Approximate values from a learned model (not calculations).

With ML-r²SCAN, we obtain for Ge$_7$Li$_{16}$Se$_{24}$Zr(110) surface (P1) a surface formation energy of 0.33 J/m2. With ML-RPBE, we obtain for Cu$_2$S$_5$Sr$_2$Zr(11$\bar{2}$) surface (C2/m) a RPBE ΔE$_{ads}$(*O) of 1.16 eV. With an ML model of a dielectric-dependent hybrid+SOC, we obtain for the junction between β-(In$_x$Ga$_{1-x}$)$_2$O$_3$ (x = 0.25) and β-(Al$_x$Ga$_{1-x}$)$_2$O$_3$ (x = 0.375), pseudomorphic on β-Al$_{1.5}$In$_{0.25}$Ga$_{0.25}$O$_3$($\bar{2}$01) (remark: this method failed a lab check) a band offset VBM(β-In$_{0.5}$Ga$_{1.5}$O$_3$) − VBM(β-Al$_{0.75}$Ga$_{1.25}$O$_3$) of 0.49 eV. Calculations on Pb on Bi's site in Bi2O3 (P21/c) (in the growth that favours it most) with ML-r2SCAN with HSE06 band edges (remark: further charges may be stable) yield a midgap formation energy of 0.07 eV.